amorphous PbSbP (atomic ratio Pb:Sb:P = 22:8:70) / ML-r2SCAN (remark: a learned potential made the glass) / εs: 24.4
amorphous Sn₂₃.₂In₈Si₃.₅O₆₅.₃ / ML-r2SCAN (remark: a learned potential made the glass) / εs: 14.0
amorphous Zr₁₆.₇La₁₂.₈Ge₆O₆₄.₅ / ML-r2SCAN (remark: a learned potential made the glass) / εs: 21.1
amorphous Si53Zr24Te23 oxide / ML-r2SCAN (remark: a learned potential made the glass) / εs: 8.9
amorphous As76Al24 oxide / ML-r2SCAN (remark: a learned potential made the glass) / εs: 7.29
amorphous Zn₃₈.₅Mg₈.₄In₂.₅O₅₀.₆ / ML-r2SCAN (remark: a learned potential made the glass) / εs: 11.7
amorphous Zr₂₇.₇Ti₅.₇O₆₆.₇ / ML-r2SCAN (remark: a learned potential made the glass) / εs: 24.7
amorphous Si82Hf8Y7Ga3 oxide / ML-r2SCAN (remark: a learned potential made the glass) / εs: 5.24
amorphous Hf₁₆.₇Si₉.₁Sc₉.₁O₆₅.₂ / ML-r2SCAN (remark: a learned potential made the glass) / εs: 14.1
amorphous Al₂₀.₄B₁₁.₇P₅.₇O₆₂.₃ / ML-r2SCAN (remark: a learned potential made the glass) / εs: 5.64
amorphous Si–Al–O–N (22.8 at.% Si, 15.2 at.% Al, 49 at.% O and 13 at.% N) / ML-r2SCAN (remark: a learned potential made the glass) / εs: 6.45
amorphous Ge37Se55Si5Al3 / ML-r2SCAN (remark: a learned potential made the glass) / εs: 14.5
amorphous Bi37Se34Pb29 oxide / ML-r2SCAN (remark: a learned potential made the glass) / εs: 19.1
amorphous Hf₁₅.₆Nb₉.₁La₄.₂Zr₃.₆O₆₇.₅ / ML-r2SCAN (remark: a learned potential made the glass) / εs: 21.4
amorphous Ca₁₅.₉Nb₁₃.₃Al₈.₇O₆₂.₁ / ML-r2SCAN (remark: a learned potential made the glass) / εs: 14.8
amorphous SrTeSe (atomic ratio Sr:Te:Se = 32:39:29) / ML-r2SCAN (remark: a learned potential made the glass) / εs: 20.4
amorphous GeSiPTe (atomic ratio Ge:Si:P:Te = 11:76:6:7) / ML-r2SCAN (remark: a learned potential made the glass) / εs: 15.5
amorphous Zr79N21 at 2.685 g/cm³ / ML-r2SCAN (remark: a learned potential made the glass) / εs: 17.8
amorphous Si–Al–Y–O–N (23.1 at.% Si, 11.1 at.% Al, 7 at.% Y, 29.4 at.% O and 29.4 at.% N) / ML-r2SCAN (remark: a learned potential made the glass) / εs: 10.1
amorphous Se67B33 oxynitride with 70% N / ML-r2SCAN (remark: a learned potential made the glass) / εs: 8.8
amorphous Y62Sc32Hf6 oxide / ML-r2SCAN (remark: a learned potential made the glass) / εs: 19.3
amorphous Al₃₄.₆Ta₃.₈O₆₁.₅ / ML-r2SCAN (remark: a learned potential made the glass) / εs: 9.6
amorphous LaGeTeSe (atomic ratio La:Ge:Te:Se = 9:22:41:28) / ML-r2SCAN (remark: a learned potential made the glass) / εs: 19.8
amorphous Si₁₈.₁Al₁₀.₇B₄.₈Sr₃.₃O₆₃ / ML-r2SCAN (remark: a learned potential made the glass) / εs: 5.52
amorphous Zr78In12S10 oxide / ML-r2SCAN (remark: a learned potential made the glass) / εs: 20.6
amorphous GeSiSe (atomic ratio Ge:Si:Se = 42:24:34) / ML-r2SCAN (remark: a learned potential made the glass) / εs: 15.1
amorphous SnZrSbSe (atomic ratio Sn:Zr:Sb:Se = 4:3:26:67) / ML-r2SCAN (remark: a learned potential made the glass) / εs: 23.6
amorphous Ag47Si26S27 / ML-r2SCAN (remark: a learned potential made the glass) / εs: 16.9
amorphous Si₂₃.₆P₇Ta₁.₃O₆₈.₁ / ML-r2SCAN (remark: a learned potential made the glass) / εs: 4.28
amorphous Ge62Te38 / ML-r2SCAN (remark: a learned potential made the glass) / εs: 28.2
amorphous Si–Al–O–N (26.7 at.% Si, 15.7 at.% Al, 19 at.% O and 38.6 at.% N) / ML-r2SCAN (remark: a learned potential made the glass) / εs: 8.5
amorphous InTeSe (atomic ratio In:Te:Se = 45:28:27) / ML-r2SCAN (remark: a learned potential made the glass) / εs: 20.5